Approximate values from a learned model for real and hypothetical materials

ML-r²SCAN predicts that Ag3BeF5 (I4/mcm) has a mean electron effective mass of 0.5 m_e.

ML-PBEsol gives CoFeCaB2 (I-4m2, No. 119) a shear modulus of 66 GPa.

ML-r²SCAN predicts that Er3HfMg2Al9S9 (P-3m1) has a formation energy of -1.2 eV/atom.

ML-r²SCAN predicts that crystalline Ca3Mo on an a-HfO2 substrate (remark: a learned potential made the glass) has a unrelaxed work of separation of 3.2 J/m².

ML-HSE06 predicts that Ag2CrS3 (C2/m) has an estimated band gap of 0.0 eV.

ML-HSE06 + SOC predicts that Al0.1875Ga0.8125N/ZnO on GaN(10−10) (remark: this method failed a lab check) has a hole barrier from the first layer into the second of -0.2 eV.

ML-r2SCAN+rVV10 predicts that AlLi3Si2Sb3 (Pmmn, No. 59) has a formation energy of -0.3 eV/atom.

ML-r2SCAN with HSE06 band edges gives Ga2AsP(110) with a HfPd3 overlayer (remark: this method failed a lab check) an electron barrier of 1.1 eV.

ML-r²SCAN predicts that Fe3Ni2Ge (Fm-3m, No. 225) has a plasma frequency of 5.1 eV.

ML-r²SCAN gives a single K ↔ Al site swap in AlKS2 (I-42d, No. 122) (charge: 0) an energy to exchange two nearby atoms of 4.1 eV.

ML-r2SCAN+rVV10 gives amorphous C43In34Ge12La11 oxide (remark: a learned potential made the glass) a density of 5.1 g/cm³.

ML-r2SCAN with HSE06 band edges predicts that aluminum incorporated on the calcium sublattice in calcium pyroarsenate (P21/c, No. 14) (in the growth limit that most favours this defect) (remark: further charges may be stable) has a formation energy with Fermi level in mid gap of 1.3 eV.